O5Sr2Te (P1, no. 1) was studied in ML-r²SCAN+U, where its E_form equals -2.34 eV per atom.

LiPuMo2N4 (P21/c) was studied in ML-r2SCAN, where its E_form equals -1.01 eV per atom.

Within ML-r²SCAN+rVV10 with HSE06 band edges, the CuBSe2(101)/ScAlN2(010) [wurtzite (10-10)] heterojunction is found to have a band offset VBM(film) − VBM(substrate) of 1.21 eV.

CuH6Zn2 (P4_2/mnm, no. 136) was studied in ML-HSEsol, where its estimated band gap equals 0.92 eV.

C19H12N2O2S (P-1, no. 2) was studied in ML-r²SCAN+rVV10, where its estimated band gap equals 2.12 eV.

a-Hf–Zr–O (32.67 at.% Hf, 0.67 at.% Zr and 66.67 at.% O) was studied in ML-r²SCAN+rVV10 (remark: a learned potential made the glass), where its density equals 9.46 g/cm^3.

Within ML-r2SCAN, Nb4IrLa3 (P4/mmm) is found to have a shear modulus of 25.9 GPa.

Within ML-r2SCAN, AgF2NbO2 (P2_1/m, no. 11) is found to have a mh of 6.5 m0.

Within ML-r2SCAN, the (001) face of BrGeIS (Pna2_1, no. 33) is found to have a surface energy of 0.03 J/m^2.

Within ML-DD-RSH-CAM, Be on B's site in Na3BP2 (P21/c) (remark: further charges may be stable) is found to have a (0/+1) defect level above the top of the valence band of 0.51 eV.

FeO3Po (Pnma, no. 62) was studied in ML-r²SCAN+U and HSE06, where its static k value equals 30.9.

Within ML-r2SCAN, a neutral silver monovacancy in AgMo6S8 Chevrel phase (Ag-rich conditions) is found to have an E_f of 0.53 eV.

Within an ML model of a dielectric-dependent hybrid+SOC, the NaTaO3/Na0.5K0.5NbO3 heterojunction, coherently strained to (001)-oriented SrTiO3 (remark: this method failed a lab check) is found to have a band offset VBM(first layer) − VBM(second layer) of -0.34 eV.

the NbNi3/Ga2AsSb(001) contact was studied in ML-r²SCAN with HSE06 band edges (remark: this method failed a lab check), where its Ec − EF at the interface equals 0.15 eV.

Within ML-r2SCAN, CuZnZr (F-43m, no. 216) is found to have a bulk elastic modulus of 118 GPa.

the CuAu(101)/BaSO4(001) interface was studied in ML-r²SCAN+rVV10 with HSE06 band edges, where its Ec − EF at the interface equals 4.48 eV.

Within ML-r2SCAN, amorphous Sb60La40 oxynitride with 32% N (remark: a learned potential made the glass) is found to have an estimated band gap Eg including band-tail states of 2.32 eV.

the La2O2Te(101)/CdZnTe2(100) [zincblende (110)] heterojunction was studied in ML-r²SCAN+rVV10 with HSE06 band edges, where its band offset VBM(film) − VBM(substrate) equals 0.65 eV.

Within ML-r2SCAN, a neutral nitrogen monovacancy in CuNSc3 (Imma, no. 74) (N-rich conditions) is found to have an E_f of 4.62 eV.

Within ML-r2SCAN, amorphous Sb83La9Mg8 oxynitride with 40% N (remark: a learned potential made the glass) is found to have a formation energy per atom of -1.28 eV per atom.

Within ML-r²SCAN+rVV10, amorphous Si64Ga18B9Al9 oxide (remark: a learned potential made the glass) is found to have a formation energy per atom of -2.75 eV per atom.

A neutral palladium monovacancy in Fe5Pd3 (Cmmm, no. 65) (Pd-rich conditions) was studied in ML-r2SCAN, where its E_f equals 1.83 eV.

Within ML-r2SCAN, the CuAl/InGaAs2(001) contact is found to have an interfacial energy of 0.93 J/m^2.

Within ML-r²SCAN+rVV10 with HSE06 band edges, aluminum substituting for magnesium in Cd3MgS4 (P-43m, no. 215) (remark: further charges may be stable) is found to have a (0/+1) defect level above the top of the valence band of 2.65 eV.